# Values estimated by a neural network for real and hypothetical materials (not first-principles results)

## Cu2Rh4Al [Cmmm]
ML-r²SCAN results
ε2 at 1.5 eV excluding the intraband (Drude) term: 39.8

## RhCu3Sb2 [C2/m]
ML-r²SCAN results
ε2 at 1.5 eV excluding the intraband (Drude) term: 22.4

## Sr2CuGa3Sn4 [P-4m2]
ML-r²SCAN results
ε2 at 1.5 eV excluding the intraband (Drude) term: 20.8

## HgMg2 [Cm]
ML-r²SCAN results
ε2 at 1.5 eV excluding the intraband (Drude) term: 33.2

## Ba9In10Ga5 [I4/mmm]
ML-r²SCAN results
ε2 at 1.5 eV excluding the intraband (Drude) term: 27.3

## Ti6ON [P-31c]
ML-r²SCAN results
ε2 at 1.5 eV excluding the intraband (Drude) term: 26.6

## Mn6CoRu5 [Immm]
ML-r²SCAN results
ε2 at 1.5 eV excluding the intraband (Drude) term: 29.1

## TaCoIrZn [I-4m2]
ML-r²SCAN results
ε2 at 1.5 eV excluding the intraband (Drude) term: 21.6

## Rh2H [P-3m1]
ML-r²SCAN results
ε2 at 1.5 eV excluding the intraband (Drude) term: 31.9

## HfBe2Ni4 [I4/mmm]
ML-r²SCAN results
ε2 at 1.5 eV excluding the intraband (Drude) term: 31.1

## YZrGa [I4/mmm]
ML-r²SCAN results
ε2 at 1.5 eV excluding the intraband (Drude) term: 23.6

## Sr2Pd3GaSn4 [P-4m2]
ML-r²SCAN results
ε2 at 1.5 eV excluding the intraband (Drude) term: 17.9

## YAsO [Pnma]
ML-r²SCAN results
ε2 at 1.5 eV excluding the intraband (Drude) term: 9.8

## BaPrMn2O5 [P4/mmm]
ML-r²SCAN+U results
ε2 at 1.5 eV excluding the intraband (Drude) term: 0.264

## Y3CoAl3Sn2 [P-62m]
ML-r²SCAN results
ε2 at 1.5 eV excluding the intraband (Drude) term: 22.9

## ScAu7Mg5 [Imm2]
ML-r²SCAN results
ε2 at 1.5 eV excluding the intraband (Drude) term: 23.0